Estimated by a model fitted to DFT

ferroelectric orthorhombic HfO2, B occupying one Hf site next to a single W atom replacing Hf by surrogate HSE06 -> neutral complex dissociation energy 2.95 eV
4H-SiC (space group P63mc), single C vacancy and the Co_i defect on neighbouring sites by ML-HSE06 -> complex binding energy, v_C(+1) + Co_i(+1) → v_C–Co_i(+2) 1.33 eV